| Formula | Symmetry | System | Method | Electron affinity (EA) [eV] |
|---|---|---|---|---|
| tetragonal SrAg4O3 | #123 | (100) surface plane, from the bulk band edges | ML-HSE06 hybrid DFT | 3.77 |
| monoclinic Zr(CO3)2 | #14 | (011) surface plane, from the bulk band edges | ML-HSE06 hybrid DFT | 4.55 |
| monoclinic Zr2GaAg4Bi3Te12 | #12 | (001) surface plane, from the bulk band edges | ML-HSE06 hybrid DFT | 4.41 |
| SrV(ScO4)2 | C2/m | (001) surface, from the bulk band edges | ML-HSE06 hybrid DFT | 2.51 |
| cubic Cs3VSe4 | #217 | (110) surface plane, from the bulk band edges | ML-r2SCAN+rVV10 | 2.66 |
| orthorhombic Ba3GaS4Br | #62 | (011) surface plane, from the bulk band edges | ML-r2SCAN+rVV10 | 1.31 |
| monoclinic MgHfO3 | #5 | (100) surface plane, from the bulk band edges | ML-HSE06 hybrid DFT | 0.93 |
| CsTlNpF6 | P312 | (11-22) surface, from the bulk band edges | ML-HSE06 hybrid DFT | 2.63 |